# Learned estimates of DFT results for materials that may not exist (not simulated directly)

Formula & Symmetry & Theory & Remark & Result \\
\hline
monoclinic H$_{14}$C$_{33}$S$_4$N$_{18}$O$_5$ & No. 14 & ML-r²SCAN+rVV10 & - & predicted band gap 1.01 eV \\
amorphous Al–Te–S (11 at.% Al, 48 at.% Te and 41 at.% S) & - & ML-r²SCAN+rVV10 & a learned potential made the glass & formation energy -0.15 eV/atom \\